Approximate values from a learned model for materials that may not exist (not calculations):

Formula & Method & Remark & EWF [eV] \\
\hline
Tl$_{3}$Ti–a-Al$_{2}$O$_{3}$ interface & ML-r²SCAN & a learned potential made the glass; this method failed a lab check & 3.77 \\
Ta$_{3}$Ag–a-HfSiO$_{4}$ interface & ML-r²SCAN & a learned potential made the glass; this method failed a lab check & 4.06 \\
Au3Ti on amorphous HfSiO4 & ML-r²SCAN & a learned potential made the glass; this method failed a lab check & 4.39 \\
Cr$_{3}$Ta–a-HfSiO$_{4}$ interface & ML-r²SCAN & a learned potential made the glass; this method failed a lab check & 4.16 \\
crystalline AlW on amorphous Al2O3 with 4.5 O/nm² between them & ML-r²SCAN & a learned potential made the glass; this method failed a lab check & 4.09 \\
crystalline MoC on amorphous HfSiO4 with 7 O/nm² between them & ML-r²SCAN & a learned potential made the glass; this method failed a lab check & 4.86 \\
Co$_{3}$Be–a-HfSiO$_{4}$ interface & ML-r²SCAN & a learned potential made the glass; this method failed a lab check & 4.35 \\
RhY–a-HfSiO$_{4}$ interface & ML-r²SCAN & a learned potential made the glass; this method failed a lab check & 3.79 \\
crystalline AgCd–a-SiO$_{2}$ interface & ML-r²SCAN & a learned potential made the glass; this method failed a lab check & 4.06 \\
CrV–a-Al$_{2}$O$_{3}$ interface & ML-r²SCAN & a learned potential made the glass; this method failed a lab check & 3.92 \\
RuPd–a-Al$_{2}$O$_{3}$ interface & ML-r²SCAN & a learned potential made the glass; this method failed a lab check & 4.79 \\
GaNi on amorphous HfO2 with 4.5 O/nm² between them & ML-r²SCAN & a learned potential made the glass; this method failed a lab check & 4.71 \\